Estimates, from a fitted model

# ML-estimated modulus of elasticity [GPa]; ML-estimated Hill shear modulus [gigapascals]
Ti7Fe6 (R-3m) | 235, 91
Gd2CaAl2O7 | 261, 109
Yb2Te3 (ytterbium telluride) | 53, 20.3
ScSi3 (scandium silicide) | 170, 70
Zr3Fe6SnGe5 | 188, 70
H8C5Te2 | 14.1, 5.6
ZrV2O3 (zirconium vanadium oxide) | 237, 94
Ta0.2V0.8C (tantalum vanadium carbide) | 472, 209
monoclinic Dy0.2Gd0.8NbO4 (dysprosium gadolinium niobium oxide) (#15) | 153, 60
intermetallic Pt0.97Rh0.03 | 166, 64
AlCo2B2 (aluminum cobalt boride) | 294, 119
Hf2CaN2O10 | 86, 33.2
SmTiO4 (samarium titanium oxide) | 222, 84
FeSiGa2 | 185, 73
F (fluorine) | 8.9, 3.52
intermetallic Sc0.946Fe3.914Co0.02In8 | 112, 43.2
MoN0.931P0.049 | 477, 183
Dy3Nb0.2Ru0.8O7 (dysprosium niobium ruthenium oxide) | 194, 77
intermetallic Ni0.73Zn0.27 | 180, 66
LaNbGa2S7 (lanthanum niobium gallium sulfide) | 61, 23.1
Mn8Ti2F9N | 104, 40.1
Ti2.9Zr0.1SiC2 | 336, 141
RuTiTaZrHfC5 | 399, 165
Zr2CO | 303, 124